ML-DFT-HSE06 gives melt-quenched amorphous Al2O3-SiO2-La2O3 (molar ratio 38:45:17.1) (remark: a learned potential made the glass) a predicted band gap including tail states of 5.54 eV.
ML-r2SCAN+U+rVV10 predicts that Br28Cs3Fe3Na12V2 in Pnma, no. 62 (temp. 300 K) has an isotope-pure lattice thermal conductivity (LTC) of 0.41 W m⁻¹ K⁻¹.
ML-r2SCAN+rVV10 with HSE06 band edges predicts that the hexagonal BN(0001)/tetragonal Bi2MgO6(100) heterojunction has a valence-band edge of BN above that of Bi2MgO6 of 1.09 eV.
ML-DFT-r2SCAN predicts that TiSi deposited on InAs(100) has an interfacial energy of 0.75 J/m^2.